Task: estimate the ML-r²SCAN+rVV10 result for the tetragonal Ni3P(110)/orthorhombic IrSi(101) interface.
Answer: contact potential -0.20 eV